Learned estimates of DFT results for possibly hypothetical materials (not calculations)

With ML-DFT-r2SCAN, we obtain for a single calcium impurity atom in fcc Pd a ΔH_sol (elemental solute reference) of -1.88 eV.
Calculations on a single titanium impurity atom in fcc Ge with ML-DFT-r2SCAN yield a ΔH_sol (elemental solute reference) of 0.30 eV.
With ML-DFT-r2SCAN, we obtain for a dilute Co solute in Pt (space group Fm-3m) a ΔH_sol (elemental solute reference) of -0.65 eV.
Calculations on a dilute Zr solute in Ti (space group Im-3m) with ML-DFT-r2SCAN yield a ΔH_sol (elemental solute reference) of 0.40 eV.
Calculations on a single manganese impurity atom in Sn (space group I41/amd) with ML-DFT-r2SCAN yield a ΔH_sol (elemental solute reference) of 0.54 eV.
Calculations on a single germanium impurity atom in Mo (space group Im-3m) with ML-DFT-r2SCAN yield a ΔH_sol (elemental solute reference) of -0.04 eV.
With ML-DFT-r2SCAN, we obtain for a single chromium impurity atom in Ru (space group Pm-3n) a ΔH_sol (elemental solute reference) of 0.06 eV.
With ML-DFT-r2SCAN, we obtain for a dilute Mn solute in Rh (space group Fm-3m) a ΔH_sol (elemental solute reference) of -0.84 eV.
Calculations on a single tin impurity atom in Hf (space group P63/mmc) with ML-r2SCAN+rVV10 yield a ΔH_sol (elemental solute reference) of -0.81 eV.
With ML-DFT-r2SCAN, we obtain for a single manganese impurity atom in Ir (space group Fm-3m) a ΔH_sol (elemental solute reference) of -0.92 eV.